Output of a DFT surrogate for materials that may not exist (not calculations):

[ML-r²SCAN] Sr5Zn2In (I4/mcm): formation energy = -0.26 eV/atom
[ML-r2SCANh] Bi₂Zr₅O₁₃ (bismuth zirconium oxide) (P2₁/c, no. 14): electronic permittivity = 4.79
[ML-DD-RSH-CAM] C₁₅H₁₂Cl₂N₂O₂ (P1̄, no. 2), point defect V_H (remark: further charges may be stable): transition level above valence band (+1/0) = 1.96 eV
[ML-r2SCAN+rVV10 with HSE06 band edges] cubic NiAl(111)/orthorhombic Si₂N₂O(010), fit 3 (remark: this method failed a lab check): electron barrier = 3.86 eV
[ML-r2SCAN+rVV10] ZnScGaO₄ (zinc scandium gallium oxide) (R3m, no. 160), (112̄0) surface: surface energy = 1.44 J/m2
[ML-r2SCAN with HSE06 band edges] PdCoO₂ contact on ZnO(101̄0) (remark: this method failed a lab check): electron barrier = 1.22 eV
[ML-HSE] Rb₄LiO₂F₃ (P3̄m1, no. 164): predicted band gap = 3.66 eV
[ML-r²SCAN] SrLaHfIrO₆ (Pc, no. 7): bulk modulus = 186 GPa